Estimated by a model fitted to DFT

compound; system; functional; binding energy (positive if they attract) (In_Zr(-1) + Li_i(-1) → In_Zr–Li_i(-2)) [eV]
monoclinic ZrO2; In_Zr-Li_i complex; ML-estimated HSE06; 0.28